Surrogate-model predictions

α-W(100)/cubic barium stannate (100) by ML-predicted r2SCAN+rVV10 (remark: this method failed a lab check: work of separation) -> work of separation 3.23 J/m²
rhombohedral RbHoSe2(0001)/hexagonal yttrium fluorosulfide (0001) by ML-predicted r2SCAN+rVV10 -> work of separation 0.82 J/m²